Compound & Space group & Case & Theory & Remark & ε(1-/0) − Ev [eV] \\
\hline
orthorhombic barium thiosilicate & Pnma, no. 62 & silicon interstitial & ML-HSE06 & further charges may be stable & 2.6 \\
AsSF & P21/m & Se on F's site & ML-r²SCAN+rVV10 with HSE06 band edges & further charges may be stable & 1.5 \\
triclinic Al4Cu3SbS6O3 & P-1, no. 2 & antimony-site gold & ML-r²SCAN+rVV10 with HSE06 band edges & further charges may be stable & 0.5 \\
monoclinic Sc3InS6 & C2/c, no. 15 & scandium vacancy & ML-r²SCAN+rVV10 with HSE06 band edges & further charges may be stable & 0.7 \\